Estimates from a network trained on simulations for known or invented materials:

At the ML-DFT-HSE06 level, the (10-10) surface of BaSrTe2O6 (P63/mmc) (from the bulk band edges) shows a valence band maximum below the vacuum level of 6.1 eV.
According to ML-DFT-r2SCAN, the (111) surface of Ca7NbSi2N9 (P21/m) (from the bulk band edges) has a valence band maximum below the vacuum level of 3.1 eV.
At the ML-DFT-r2SCAN level, the (1 0 0) surface of V<sub>2</sub>BiLuO<sub>8</sub> (I-4m2) (from the bulk band edges) shows a valence band maximum below the vacuum level of 7.7 eV.
At the ML-DFT-r2SCAN level, the (0 0 1) surface of PtMgCo<sub>2</sub>O<sub>6</sub> (P2<sub>1</sub>/c) (from the bulk band edges) shows a valence band maximum below the vacuum level of 5.8 eV.
At the ML-DFT-HSE06 level, the (0 1 0) surface of Ta<sub>6</sub>Sr<sub>5</sub>O<sub>20</sub> (Cm) (from the bulk band edges) shows a valence band maximum below the vacuum level of 7.2 eV.
According to ML-DFT-HSE06, the (1 -1 0) surface of Hg<sub>2</sub>BaSi<sub>3</sub>O<sub>9</sub> (P-1) (from the bulk band edges) has a valence band maximum below the vacuum level of 7.4 eV.
At the ML-DFT-r2SCAN level, the (0001) surface of KAs<sub>4</sub>O<sub>6</sub>N<sub>3</sub> (P6/mmm) (from the bulk band edges) shows a valence band maximum below the vacuum level of 4.9 eV.
According to ML-DFT-r2SCAN, the (11-20) surface of AlInSb<sub>2</sub> (R3m) (from the bulk band edges) has a valence band maximum below the vacuum level of 4.8 eV.
At the ML-DFT-HSE06 level, the (100) surface of TlScGeSe3 (P21/m) (from the bulk band edges) shows a valence band maximum below the vacuum level of 4.1 eV.
According to ML-DFT-HSE06, the (001) surface of KGaCr2O8 (C2/m) (from the bulk band edges) has a valence band maximum below the vacuum level of 6.5 eV.
According to ML-r2SCAN+U, the (001) surface of CaMnSnO4 (Imma) (from the bulk band edges) has a valence band maximum below the vacuum level of 4.4 eV.
According to ML-DFT-HSE06, the (1 1 0) surface of Zn<sub>3</sub>BaO<sub>4</sub> (Pmc2<sub>1</sub>) (from the bulk band edges) has a valence band maximum below the vacuum level of 5.4 eV.
At the ML-DFT-r2SCAN level, the (1 1 2) surface of BeHgSe<sub>2</sub> (I-42d) (from the bulk band edges) shows a valence band maximum below the vacuum level of 5.9 eV.
At the ML-DFT-r2SCAN level, the (1 1 2) surface of VYS<sub>4</sub> (I4<sub>1</sub>/amd) (from the bulk band edges) shows a valence band maximum below the vacuum level of 6.7 eV.
At the ML-DFT-HSE06 level, the (1 0 -1) surface of PbAgCl<sub>3</sub> (Cm) (from the bulk band edges) shows a valence band maximum below the vacuum level of 7.0 eV.
According to ML-DFT-r2SCAN, the (001) surface of Sr2V2O7(O2) (C2/c) (from the bulk band edges) has a valence band maximum below the vacuum level of 6.9 eV.